Properties predicted by machine learning.

With ML-DFT-r2SCAN, we obtain for the (101) surface plane of Ba₂GeO₃ [P2₁/m] (from the bulk band edges) an ionisation energy of 3.16 eV. Calculations on amorphous C37N43Hf20 at 2.462 g/cm³ with ML-r2SCAN+rVV10 (remark: a learned potential made the glass) yield a formation energy of -0.80 eV/atom.